Surrogate-model predictions

Crystal, Symmetry, System, Functional, Result
GaP, F-43m, "I migration by the interstitial mechanism, zinc-blende, charge -1", surrogate HSE06, rate-limiting migration barrier 1.07 eV
TiO2, P42/mnm, "Cr migration by the interstitial mechanism, rutile, charge +2", estimated HSE06, migration enthalpy 1.52 eV
ZnS, F-43m, "hafnium migration by the vacancy mechanism, zinc-blende, on Zn's site, paired with a vacancy of Zn, charge -2", surrogate r2SCAN, rate-limiting migration barrier 1.66 eV
SiC, P63mc, "Zr on C moving with a neighbouring V_C, q = -1, 4H", ML-r2SCAN, migration barrier 5.1 eV
silicon, -, vacancy-mediated I_Si (V_Si partner) in the -1 charge state, estimated r2SCAN, activation energy for migration 1.68 eV
ZnTe, F-43m, "W migration by the vacancy mechanism, zinc-blende, on Zn's site, paired with a vacancy of Zn, charge 0", ML-estimated r2SCAN, long-range migration barrier 1.75 eV
GeO2, P3121, "Co on interstitial sites with charge +1, α-quartz", ML-HSE06, activation energy for migration 0.28 eV
HfSiO4, I41/amd, "migration of interstitial Pd, zircon-type, charge +1", estimated r2SCAN, activation energy for migration 0.39 eV